# Machine-learning estimates for possibly hypothetical materials (not calculations)

Cs₅Rb₃Na₂Al₅Sb₁₀ (P2₁) was studied in ML-HSE, where its predicted least direct gap equals 1.31 eV.
Ba₁₂SiSn₂Ru₃ (P4/nmm) was studied in ML-r²SCAN, where its absorption of a small sphere in water (400 to 700 nm) equals 19.8 μm²/μm³.